## amorphous arsenic-antimony-tellurium-selenium (33 at.% As, 25 at.% Sb, 10 at.% Te and 32 at.% Se)
an ML model of a learned potential results
dens.: 5.1 g/cm3

## amorphous As78La22 oxide
an ML model of a learned potential results
dens.: 4.2 g/cm3

## a-Si$_{22.2}$Al$_{18.2}$O$_{35.8}$N$_{23.9}$
an ML model of a learned potential results
dens.: 2.8 g/cm3

## amorphous gallium-silicon-arsenic-tellurium-selenium (24 at.% Ga, 10 at.% Si, 24 at.% As, 35 at.% Te and 7 at.% Se)
an ML model of a learned potential results
dens.: 4.8 g/cm3

## amorphous germanium-silicon-sulfur (14 at.% Ge, 22 at.% Si and 64 at.% S)
an ML model of a learned potential results
dens.: 2.0 g/cm3

## amorphous germanium-silicon-selenium (10 at.% Ge, 15 at.% Si and 75 at.% Se)
an ML model of a learned potential results
dens.: 3.5 g/cm3

## a-Ge$_{19}$Al$_{19}$O$_{52.7}$N$_{9.3}$
an ML model of a learned potential results
dens.: 3.5 g/cm3

## amorphous As15Si6Ge67S12
an ML model of a learned potential results
dens.: 4.5 g/cm3